{"compound": "In2Hg3Se6(3-1-21) slab", "space_group": "R3, no. 146", "method": "ML-r²SCAN+rVV10", "ionisation energy [eV]": 5.78}
{"compound": "Sc4Au3AgO8", "space_group": "P2, no. 3", "method": "ML-r2SCAN meta-GGA", "electronic contribution to the dielectric constant from r2SCAN": 6.07}